compound; space group; system; functional; remark; result
CdTe/Al0.125Ga0.875Sb interface, (001) orientation, at the in-plane lattice constant of InAs; -; -; ML-HSE06 + spin-orbit coupling; this method failed a lab check; VBM of the first layer relative to the second layer -0.50 eV
amorphous Ge29Sb36Te35; -; -; ML-r2SCAN; a learned potential made the glass; zero-frequency dielectric constant 39.3
amorphous Sb15Te61Se6S18; -; -; ML-r²SCAN+rVV10; a learned potential made the glass; modulus of elasticity in tension 19.4 GPa
cubic HgMg3Se4; P-43m, #215; antisite selenium on the mercury sublattice; ML-r²SCAN with HSE06 band edges; further charges may be stable; (0/1+) charge transition level above the VBM 0.76 eV
CdZnTe2(112) (P-4m2) [zincblende (110)] covered by MgTiO3(0001) (R-3); -; -; ML-r²SCAN+rVV10 with HSE06 band edges; -; VBM of the film relative to the substrate -2.32 eV
AuAl5Si4; I4/mmm; (001) surface; ML-r2SCAN; -; surface energy σ 0.89 J/m^2
monoclinic Cs2WO4 (cesium tungstate); C2/m, #12; tantalum-on-tungsten substitution; ML-r²SCAN with HSE06 band edges; further charges may be stable; (1−/0) charge transition level above the VBM 2.41 eV
triclinic FFe2IrO7Ta; P-1, #2; -; ML-HSE06; -; formation enthalpy -1.89 eV per atom
MoS2 monolayer contacted by Ni(100); -; -; ML-r²SCAN+rVV10 with HSE06 band edges; this method failed a lab check; E_c − E_F at the interface 0.82 eV
ScAs on 3C-SiC(110); -; -; ML-r²SCAN with HSE06 band edges; this method failed a lab check; E_c − E_F at the interface 0.62 eV
Al0.5625Ga0.4375Sb/Hg0.125Mg0.875S0.3125Se0.6875 interface, (001) orientation, at the in-plane lattice constant of InP; -; -; ML-HSE06 + spin-orbit coupling; this method failed a lab check; CBM of the second layer relative to the first layer -0.44 eV
rhombohedral AgBr6Na2Tl; R3, #146; -; ML-r²SCAN+rVV10; -; estimated band-gap energy 0.73 eV
amorphous 50.8Al2O3·43.8SiO2·5.5Y2O3; -; -; ML-r2SCAN; a learned potential made the glass; formation energy per atom (ΔE_f) -3.11 eV per atom
orthorhombic CaNb2O6 (calcium metaniobate); Pnma, #62; calcium diffusion via vacancies, ion charge: 2, path: the easiest; ML-HSE06 on a learned potential's paths; -; diffusion energy barrier 2.85 eV
In0.125Al0.875As/In0.5Ga0.5As0.6875P0.3125 interface, (001) orientation, at the in-plane lattice constant of In0.0625Ga0.9375As; -; -; ML-HSE06 + spin-orbit coupling; this method failed a lab check; VBM of the first layer relative to the second layer -0.43 eV
amorphous B2Ti2O7 on monolayer MoS2; -; -; ML-r²SCAN with hybrid band edges; "a learned potential made the glass; this method failed a lab check"; CBO (insulator relative to the semiconductor) 0.97 eV
P63/mmc Tc(0001) on P63/mmc La(0001); -; -; ML-r²SCAN+rVV10; this method failed a lab check; work of separation 3.14 J/m^2
amorphous 78SiO2·15.9La2O3·6.1Y2O3; -; -; ML-r2SCAN; a learned potential made the glass; estimated band gap including tail states 4.57 eV
tetragonal As32Be16Ge8MgSn7; P-4, #81; -; ML-r2SCAN; -; estimated band-gap energy 0.64 eV
Li18Tl2Cd9Ni; Pmm2; -; ML-r2SCAN; -; plasma energy 4.86 eV
Ba3Be4P7SeN13; I-43m; (110) surface, from the bulk band edges; ML-HSE06; -; valence band maximum below the vacuum level 5.96 eV
orthorhombic Cd2O5Pb3(001) surface; Immm, #71; from the bulk band edges; ML-r2SCAN; -; valence band maximum below the vacuum level 4.43 eV
cubic AgSc; Pm-3m, #221; -; ML-revTPSS; -; formation enthalpy -0.27 eV per atom
rhombohedral CoCuNi3; R3m, #160; -; ML-r2SCAN; -; estimated band-gap energy 0.00 eV